Surrogate-model predictions for real and hypothetical materials.

ML-r2SCAN+U predicts that SrHfF5 [C2/c] has a Debye temperature of 299 K.